Machine-learning estimates, not calculations

At the estimated HSE level, a Mo-for-Ga substitution adjacent to a Ca-for-Ga substitution (Mo$_\text{Ga}$–Ca$_\text{Ga}$) in β-Ga$_{2}$O$_{3}$ shows a binding energy (positive if they attract) (Fermi level at the conduction band's bottom) of 0.06 eV. According to estimated r²SCAN, Si-vacancy-assisted migration of Si-site Ti in diamond-cubic Si (q = -2) has a migration barrier of 1.79 eV. According to ML-predicted HSE, Ca on Si's site next to O on N's site in β-Si3N4 (P63/m) (remark: shallow levels aren't counted) has a transition level below conduction band (0/-1) of 4.7 eV. According to estimated HSE, Ag on Hf's site next to Sb on Zr's site in HfZrO4 (Pc) (an ordered alloy) has a binding energy (positive if they attract) (Ag_Hf(-3) + Sb_Zr(-1) → Ag_Hf–Sb_Zr(-4)) of -0.05 eV.